triclinic Mg1 Rb1 Sc1 Se3 (P-1, no. 2)
functional: ML-HSE06
estimated band gap: 2.8 eV

amorphous Al0.6Y0.4O1.29N0.14/Ge interface
functional: ML-r²SCAN with hybrid band edges
remark: a learned potential made the glass; this method failed a lab check
electron barrier: 2.6 eV

RaAu2GeS4 (I222), (001) surface
functional: ML-r²SCAN+rVV10
ionization energy: 5.7 eV

TaNb12Pt3 (Pmmm)
functional: ML-r²SCAN
plasma frequency: 2.5 eV

monoclinic Bi1 Sb2 Sc4 Se1 (P2/m, no. 10)
functional: ML-r²SCAN
bulk modulus: 71 GPa

Fm-3m PbS(110) on F-43m InSb(110)
functional: ML-r²SCAN+rVV10 with HSE06 band edges
valence offset (film less substrate): -0.5 eV

junction between Si0.03125Ge0.96875 and GaAs on a (001) Si0.875Ge0.125 substrate
functional: ML-HSE06+SOC
remark: this method failed a lab check
electron barrier from the first layer into the second: 0.0 eV

a-Si26.6Sr6.5B2.9O64
functional: ML-r²SCAN
remark: a learned potential made the glass
static dielectric constant: 5.7